Neither calculated nor measured, every value below is a machine-learned model's estimate of what the named method would find. Some random noise has been added.

This section concerns one Fe atom in an interstitial position in the interfacial region of HfGe (FeB type)/Si(110) (remark: an idealized interface), whose interfacial dopant segregation energy in ML-estimated r2SCAN is -3.2 eV.
Checked the ML-estimated HSE06 pair dissociation energy (energy needed to split the neutral pair into isolated neutral defects) for C substituting for O and an extra Pd atom between lattice sites in adjacent positions in the bixbyite Y2O3 lattice and got 4.9 eV.
The entry for monoclinic HfO2 with an extra Mo atom between lattice sites sitting right next to the Bi-on-O substitution records the ML-estimated HSE06 binding energy (neutral pair relative to its separate neutral parts, positive if bound) as 3.1 eV.
For the defect in germanium made by adding an extra Ta atom between lattice sites to a single Bi3V defect (remark: all defects neutral), we find the ML-estimated HSE06 stepwise interstitial binding energy to be 1.69 eV.
With exchange and correlation described by ML-estimated r2SCAN+rVV10, the interfacial work of separation (both surfaces relaxed, impurity retained by the one that binds it more strongly) for the Ru(0001)-on-B-ended NbB2(0001) (aluminium diboride structure) interface carrying 8.6 Cl atoms per square nanometre (remark: this method has passed no lab check, and failed one on pairs that react) is 0.4 J/m².
Estimated neutral-pair binding energy for the Hf interstitial immediately neighbouring Mg occupying one B site in bulk hexagonal BN (ML-estimated HSE06): 6.2 eV.
Q: What is the ML-estimated HSE06 pair binding energy (energy of the isolated neutral defects minus that of the neutral pair) for an extra W atom between lattice sites next to a single F atom replacing Te in CdTe? A: 1.6 eV.
Note on the B interstitial placed at the Lu-on-Si(111) interface (remark: an idealized interface): segregation energy with ML-estimated r2SCAN is -4.40 eV.
